Estimates, from a fitted model

For each compound: ML-estimated elastic stiffness constant C33 [GPa]; ML-estimated enthalpy of formation [eV/atom]; ML-estimated melting temperature [K]; ML-estimated volume modulus [GPa]; ML-estimated coefficient of linear thermal expansion [10⁻⁶/K]
MgNiO2 = 340 -2.17 2495 170 11.2
CuC6 = 210 0.33 1338 120 8.0
Y0.9Tm0.1 = 72 -0.09 1627 42 10.0
Na3PdF5 = 80 -2.51 949 44 26.8
Ga2P4O13 = 160 -2.45 1233 63 8.5
CeNi2Ge2C = 210 -0.54 1510 130 11.5
GdSeNO3 (P4/nmm, No. 129) = 170 -1.82 1315 80 13.2
SrYGe4N7 = 290 -0.70 1871 150 5.5